These calculated values have been blurred a little, so none is exact

1. monoclinic HfO2, single N interstitial immediately neighbouring Ta at a site normally held by Hf: approximate HSE06 (remark: Ta_Hf–N_i(-2) can rearrange into a lower defect; Ta_Hf–N_i can rearrange into a lower defect) transition level below conduction band (-2/-3) 0.53 eV
2. monoclinic ZrO2 (space group P21/c), F_i interstitial beside Hf at a Zr site: approximate HSE06 (remark: Hf_Zr–F_i can rearrange into a lower defect; F_i can rearrange into a lower defect) fixed-charge binding energy (q = -1) 0.18 eV
3. 4H-SiC, Ti on Si's site next to interstitial H: approximate HSE06 binding energy (positive if they attract) (Ti_Si(0) + H_i(+1) → Ti_Si–H_i(+1)) 0.92 eV
4. α-Al2O3 (space group R-3c), F on O's site next to Ti on Al's site: approximate HSE06 +1/0 charge-state transition energy above the VBM 5.96 eV